a-Ge₁₀Se₃₉S₅₁ (at.%)
functional: ML-r²SCAN+rVV10
remark: a learned potential made the glass
formation energy E_f: 0.01 eV atom⁻¹

P63/mmc CuScO2(10-10) on F-43m ZnS(110)
functional: ML-r²SCAN+rVV10
remark: this method failed a lab check
ideal work of separation (W_sep): 0.61 J/m^2

a-Co₅₄Nb₂₄Ta₂₂ (at.%)
functional: ML-DFT (r2SCAN)
remark: a learned potential made the glass
formation energy E_f: 0.05 eV atom⁻¹

a-Ga₂₀Ge₂₁Si₃₄Te₂₅ (at.%)
functional: ML-r²SCAN with HSE06's shift
remark: a learned potential made the glass; this method failed a lab check
predicted optical band gap (Tauc): 0.72 eV

orthorhombic Fr₂NaAlP₂ (Ibam)
functional: ML-r²SCAN+rVV10
predicted energy band gap: 1.63 eV

monoclinic ScAl₃Pd₃Au (Pm)
functional: ML-DFT (r2SCAN)
intrinsic resistivity at 300 K: 19.6 μΩ-cm

triclinic CaBa₂O₄ (P1̄)
functional: ML-r²SCAN+U
formation energy from the elements: -2.61 eV atom⁻¹

rhombohedral ZnGaAsTe (R3m)
functional: ML-DD-RSH-CAM with spin-orbit coupling
predicted energy band gap: 1.13 eV